Estimates, from a fitted model

Columns: ML-estimated rigidity [GPa]; ML-estimated thermal conductivity [W/m·K]; ML-estimated enthalpy of formation [eV per atom]; ML-estimated volume per atom [Å³/atom]; ML-estimated Debye temperature θ_D [K]
Ce2MgNi0.04Rh1.96 (P4/mbm): 24 6.4 -0.65 22.1 200
Y0.9Dy0.1S: 49 27.4 -2.3 20.8 310
Al0.8Co5.688Ni0.632W0.88: 100 16.1 -0.13 11.50 460
Ca2.99Mg0.01Al0.05Fe1.95Si3O12 (Ia-3d): 90 7.3 -3.0 10.94 730
CrNiOs: 150 38.2 0.01 12.34 470
CsTb2K3Se5: 15 0.93 -1.8 32.9 190
potassium calcium fluoride (KCaF3): 28 4.44 -3.7 16.75 420
Mg2.8Sb1.4925Te0.01Hg0.2Bi0.4975: 15 1.07 -0.44 26.7 190